Within ML-HSE06, Al3Ga6S4Se8 (P-1, no. 2) is found to have a predicted electronic band gap of 2.32 eV. Rb3U4O12 (R-3m) was studied in ML-HSE06, where its predicted electronic band gap equals 2.85 eV. Within ML-HSE06, Ac6H5In5La4S25 (P-1, no. 2) is found to have a predicted electronic band gap of 2.84 eV. Within ML-HSEsol, Ag4B4BeTe16Zn7 (I-4, no. 82) is found to have a predicted electronic band gap of 2.05 eV. Cu2In4S5Se16V8 (C2/c, no. 15) was studied in ML-HSE06, where its predicted electronic band gap equals 0.92 eV. AlNO2Si (Cm, no. 8) was studied in ML-GW (G0W0 from r²SCAN), where its predicted electronic band gap equals 7.34 eV. Ag2Br4CsTl (I222, no. 23) was studied in ML-HSE06, where its predicted electronic band gap equals 3.14 eV. Rb3LiMo2O8·6H2O (R3c, no. 161) was studied in ML-HSE06, where its predicted electronic band gap equals 6.10 eV. AgAlLa2O11Se2 (C2/m, no. 12) was studied in ML-G0W0 with spin-orbit coupling, where its predicted electronic band gap equals 4.64 eV. BaMnO5Ti (R-3m, no. 166) was studied in ML-HSE06, where its predicted electronic band gap equals 3.19 eV. Gd6Ir2O17Zn2 (P212121, no. 19) was studied in ML-HSE06, where its predicted electronic band gap equals 1.96 eV. Within ML-HSE06, rubidium dichromate (Rb2Cr2O7) (P321, no. 150) is found to have a predicted electronic band gap of 4.18 eV.